Formula & Space group & Theory & Result \\
\hline
Hf$_{2}$CdGa$_{2}$B$_{3}$C & I-4m2 & ML-DFT (r2SCAN) & ħω_p (r²SCAN) 4.27 eV \\
TiGe$_{3}$Co$_{4}$ & Pmmm & ML-DFT (r2SCAN) & bare plasma frequency ω$_{pl}$ 3.69 eV \\
MgRhBC & P4/nmm & ML-DFT (r2SCAN) & bare plasma frequency ω$_{pl}$ 4.69 eV \\
Lu1 N3 Nb1 O1 Ti2 W1 & P1 & ML-DFT (r2SCAN) & bare plasma frequency ω$_{pl}$ 3.32 eV \\
Mg$_{13}$ZrTi$_{2}$Ga$_{3}$Au$_{6}$ & I4/mmm & ML-DFT (r2SCAN) & bare plasma frequency ω$_{pl}$ 3.19 eV \\
Y$_{4}$Th$_{4}$ZrAu$_{6}$ & C2/m & ML-DFT (r2SCAN) & bare plasma frequency ω$_{pl}$ 2.47 eV \\
SrGe$_{2}$GaAl & Imm2 & ML-DFT (r2SCAN) & bare plasma frequency ω$_{pl}$ 3.68 eV \\
CrAgGePd$_{4}$Rh & I-4m2 & ML-DFT (r2SCAN) & bare plasma frequency ω$_{pl}$ 3.22 eV \\
PtZr$_{6}$N$_{4}$ & Cmcm & ML-DFT (r2SCAN) & bare plasma frequency ω$_{pl}$ 3.28 eV \\
SrNbGeC & P2$_{1}$/c & ML-DFT (r2SCAN) & bare plasma frequency ω$_{pl}$ 2.67 eV \\
PrGd$_{35}$Hg$_{4}$Ru$_{14}$ & C2/c & ML-DFT (r2SCAN) & bare plasma frequency ω$_{pl}$ 1.47 eV \\
ZrAl20Ga3Cu6Ni2 & I4/mmm & ML-DFT (r2SCAN) & bare plasma frequency ω$_{pl}$ 4.64 eV \\